monolayer PbI2 on Cr(100); ML-r2SCAN+rVV10; work of separation without relaxation: 2.89 J/m^2
α-In2Se3 monolayer (tetrahedral In down) contacted by Nb(110); ML-r2SCAN+rVV10; work of separation without relaxation: 5.50 J/m^2
monolayer GaTe on RuAl(110); ML-r2SCAN+rVV10; work of separation without relaxation: 1.36 J/m^2
BiOI monolayer contacted by IrO2(110); ML-r2SCAN+rVV10; work of separation without relaxation: 0.72 J/m^2
PdS2 monolayer contacted by Ti(0001); ML-r2SCAN+rVV10; work of separation without relaxation: 6.92 J/m^2
arsenene monolayer contacted by Pb(100); ML-r2SCAN+rVV10; work of separation without relaxation: 0.35 J/m^2
monolayer WS2 on Mg(10-10); ML-r2SCAN+rVV10; work of separation without relaxation: 0.50 J/m^2
SnS monolayer contacted by TaSe2; ML-r2SCAN+rVV10; work of separation without relaxation: 0.38 J/m^2
monolayer ZrS3 on ZrSiTe; ML-r2SCAN+rVV10; work of separation without relaxation: 0.28 J/m^2
HfSe2 monolayer contacted by V(110); ML-r2SCAN+rVV10; work of separation without relaxation: 2.11 J/m^2
ZrSe2 monolayer contacted by W(110); ML-r2SCAN+rVV10; work of separation without relaxation: 1.82 J/m^2
antimonene monolayer contacted by AuAl2(111); ML-r2SCAN+rVV10; work of separation without relaxation: 0.87 J/m^2
SnSe2 monolayer contacted by Sn(100); ML-r2SCAN+rVV10; work of separation without relaxation: 0.70 J/m^2
InSe monolayer contacted by Pd(100); ML-r2SCAN+rVV10; work of separation without relaxation: 1.38 J/m^2
α-In2Se3 monolayer (tetrahedral In down) contacted by Ru(10-11); ML-r2SCAN+rVV10; work of separation without relaxation: 4.20 J/m^2
ZrSe2 monolayer contacted by CuZn(110); ML-r2SCAN+rVV10; work of separation without relaxation: 0.69 J/m^2
SnSe monolayer contacted by Pb(111); ML-r2SCAN+rVV10; work of separation without relaxation: 0.51 J/m^2
MoSe2 monolayer contacted by Ag(111); ML-r2SCAN+rVV10; work of separation without relaxation: 0.71 J/m^2
MoSi2N4 monolayer contacted by PtTe; ML-r2SCAN+rVV10; work of separation without relaxation: 0.30 J/m^2
GeSe monolayer contacted by Bi(0001); ML-r2SCAN+rVV10; work of separation without relaxation: 0.40 J/m^2
monolayer WSSe (Se side down) on PdTe2; ML-r2SCAN+rVV10; work of separation without relaxation: 0.29 J/m^2
monolayer MoSe2 on HfSiS; ML-r2SCAN+rVV10; work of separation without relaxation: 0.30 J/m^2
PtSe2 monolayer contacted by Cu3Au(111); ML-r2SCAN+rVV10; work of separation without relaxation: 1.06 J/m^2
BiOI monolayer contacted by Pd(110); ML-r2SCAN+rVV10; work of separation without relaxation: 1.08 J/m^2
monolayer SnSe2 on Ru(0001); ML-r2SCAN+rVV10; work of separation without relaxation: 5.22 J/m^2
WSSe monolayer (Se side down) contacted by Zn(10-10); ML-r2SCAN+rVV10; work of separation without relaxation: 0.40 J/m^2
PtS2 monolayer contacted by TiC(100); ML-r2SCAN+rVV10; work of separation without relaxation: 0.69 J/m^2
GeS monolayer contacted by RuO2(110); ML-r2SCAN+rVV10; work of separation without relaxation: 2.06 J/m^2
h-BN monolayer contacted by Sn(100); ML-r2SCAN+rVV10; work of separation without relaxation: 0.30 J/m^2
MoTe2 monolayer contacted by MoSi2(110); ML-r2SCAN+rVV10; work of separation without relaxation: 0.92 J/m^2
BiOBr monolayer contacted by Ru(10-11); ML-r2SCAN+rVV10; work of separation without relaxation: 0.65 J/m^2
HfSe2 monolayer contacted by Mg(10-10); ML-r2SCAN+rVV10; work of separation without relaxation: 0.64 J/m^2